Estimates, from a fitted model

# ML-estimated melting temperature [kelvins]; ML-estimated volume per atom V₀ [Å³/atom]
Sr6Tl2Si4Se15 is 1263, 27.6
HfBr4 is 685, 32.7
Sm26Si9Fe8 is 1258, 25.1
CdSn2F6 is 666, 16.83
SnRuCl6 is 555, 25.2
DyY4 is 1591, 32.6
ZrPt2Sn is 1941, 17.77
PdAl2O4 is 1878, 10.03
CaTeS4 [Pbcn] is 838, 24.9
Cs2KSb is 843, 44.2
Ag2CdBr4 is 607, 28.4
CrPdGe is 1246, 14.80
AsAu is 794, 20.8
BaGeSb2 is 1024, 33.4
Ta3GaNiMo is 1902, 15.71
RbLa2CuSe4 is 1429, 28.7
Hf3I3N7 is 1496, 19.77
Sn3Sb2SeS is 819, 27.8
Ru4Pt is 2305, 13.86
Ce9Ti26Ru8 is 1375, 19.12
Cs2Se is 919, 44.1
zirconium tetraiodide is 707, 41.2
Sm2O3Sn5 is 1247, 21.4
Pr2Mn3Sn3Pt10Rh3 is 1567, 16.91